# A fitted model's guesses for materials that may not exist (not simulated directly)

| formula | space group | system | functional | work function Φ [eV] |
|---|---|---|---|---|
| FMn3(110) | Fm-3m | - | ML-DFT (r2SCAN) | 3.89 |
| Ca3RhBi3 | Amm2 | (011) surface | ML-DFT (r2SCAN) | 3.45 |